Estimated by a model fitted to DFT

At the surrogate r²SCAN+rVV10 level, R-3m PdCoO2(0001) on Fd-3m LaNi2(110) shows a work of separation of 4.59 J m-2.
According to surrogate r²SCAN+rVV10, a Sr (111) coating on V-ended cubic perovskite-type SrVO3 (001) (remark: this method has passed no lab check, and failed one on pairs that react) has a work of separation of 2.26 J m-2.